Task: estimate the ML-DFT-r2SCAN result for Cu6Ag (Immm).
Answer: formation energy 0.07 eV/atom

Q: What does ML-DFT-r2SCAN give for Fe5GePt4 (#65)?
A: The formation energy is -0.26 eV/atom.

Q: What does ML-DFT-r2SCAN give for In2Mg2Pd3 (#166)?
A: The formation energy is -0.61 eV/atom.

Task: estimate the ML-DFT-r2SCAN result for Cu3Pt2Ti3 (#25).
Answer: formation energy -0.53 eV/atom

Q: What does ML-DFT-r2SCAN give for Ge3Ni5 (#65)?
A: The formation energy is -0.19 eV/atom.

Q: What does ML-DFT-r2SCAN give for IrNi8Pt2 (#12)?
A: The formation energy is -0.03 eV/atom.

Q: What does ML-DFT (LDA) give for YGa2Al2 (I4/mmm)?
A: The formation energy is -0.47 eV/atom.

Task: estimate the ML-PBE0 result for Ca3MoNb4O16 (#84).
Answer: formation energy -2.83 eV/atom